Short answer: ML-estimated energy gap of P21 CsPrSnSe4 is 1.95 electron volts.